Neural-network predictions for known or invented materials:

Calculations on Al and Lu on each other's sites in Lu3AlN (Pm-3m) (charge: 0) with ML-DFT-r2SCAN yield an antisite pair formation energy (nearby sites) of 4.75 eV.
Calculations on Ni₄Sb₃Si (P4/mmm) with ML-DFT-PBEsol yield an electrical resistivity at 300 K of 12.7 μΩ cm.
Calculations on Cs2ZnCl4 (Pnma) with ML-r2SCAN and r2SCAN+rVV10 yield an ion-clamped dielectric constant of 2.64.
With ML-r2SCAN with HSE06 band edges, we obtain for Lu₅Si₃/Si(110) (remark: this method failed a lab check) an n-type Schottky barrier height of 0.34 eV.
With ML-DFT-r2SCAN, we obtain for Mg at infinite dilution in Mo (Im3̄m) an enthalpy of solution from the pure element of 0.80 eV.
With ML-r2SCAN+rVV10 with HSE06 band edges, we obtain for antisite actinium on the neptunium sublattice in Ac₃K₃NpS₈ (C2/c) (in the growth that favours it most) (remark: further charges may be stable) an energy of defect formation with the Fermi level at the gap centre of 0.89 eV.
Calculations on BeO₃Si (R3̄) with ML-DFT-HSE06 yield an estimated band-gap energy of 8.64 eV.
Calculations on SrMn7O8 (P21) with ML-r2SCAN+U yield an estimated band-gap energy of 1.21 eV.